These notes report only estimates from a machine-learned model of what the named methods would give, not calculations or measurements. Some random noise has been added.

ML-predicted r2SCAN | As on the Si sublattice at the plane of contact between amorphous Ga0.9Al0.1O1.5 and Si(001) (remark: an idealized interface; a learned potential made the glass) | dopant segregation energy (positive if the dopant prefers the semiconductor interior to every interface site) | -0.8 eV
For an extra H atom between lattice sites at the interface between Sc3Si5 and SiGe(001) (remark: an idealized interface), ML-predicted r2SCAN gives the segregation energy per atom (most stable interface position minus a position inside the semiconductor) as about -1.1 eV.
For a layer of Zn(0001) on a substrate of V-ended V3Si(111) (A15 structure) with 0.43 ML of O sandwiched between them (remark: this method has passed no lab check, and failed one on pairs that react), the relaxed separation energy per unit area expected from ML-predicted r2SCAN+rVV10 is 0.8 J/m².
ML-predicted HSE06 defect binding energy (pair and separate parts all uncharged, positive means bound) for an extra C atom on the monolayer immediately neighbouring Mg occupying one Mo site in monolayer MoSe2: 1.51 eV.
The entry for interstitial Sc added to the vacancy-dopant cluster Se4V in silicon records the ML-predicted HSE06 attachment energy (one extra neutral interstitial joining a neutral cluster, positive if bound) as about 1.2 eV.
Note on the Au(111)/CoSi(110) (FeSi structure) boundary decorated with 0.18 ML of Ti (remark: this method has passed no lab check, and failed one on pairs that react): work of separation (relaxed separated slabs minus the joined interface, per unit area, with the impurity on its preferred side) with ML-predicted r2SCAN+rVV10 is 2.68 J/m2.
The ML-predicted r2SCAN data give the separation energy per unit area (after relaxation, impurity kept on the side that minimizes the energy) for Pd(001) in contact with bixbyite-type In2O3(110) across an interface containing F impurities at 1.2e15 cm⁻² (remark: not checked against measurements) as 0.9 J/m².
At the ML-predicted r2SCAN level, the segregation energy (energy change on moving the dopant from inside the semiconductor to its most stable interface site) for an extra Pd atom between lattice sites at the interface of Si(110) with an overlayer of YZn3 (remark: an idealized interface) is -1.7 eV.
